Approximate values: calculated results with some random noise added.

For Bi substituting for As or P at the In$_{0.5}$Ga$_{0.5}$P/GaAs(001) interface (0.78×10¹⁴ per cm²), approximate r²SCAN gives the segregation energy (from the interior of In0.5Ga0.5P) as -0.1 eV.
Entry for the Li interstitial at the interface between GaAs and the Ge(110) substrate (1.46×10¹⁴ per cm²): approximate r²SCAN segregation energy (from the interior of Ge) = 0.04 eV.
For Si substituting for Al or In at the In$_{0.5}$Al$_{0.5}$As/InP(001) interface (0.72×10¹⁴ per cm²), we find the approximate r²SCAN segregation energy (from the interior of In0.5Al0.5As) to be -0.25 eV.
Method: approximate HSE06; property: segregation energy (from the interior of In0.25Ga0.75As); structure: B in place of Ga or In at the interface of In0.25Ga0.75As on GaAs(001) (1.56×10¹⁴ per cm²); value: about 0.01 eV.
Using approximate r²SCAN, we find that the segregation energy (from the interior of Ge) for Be in place of Ge or Si at the interface of Ge on Si(001) (0.84×10¹⁴ per cm²) is 0.25 eV.
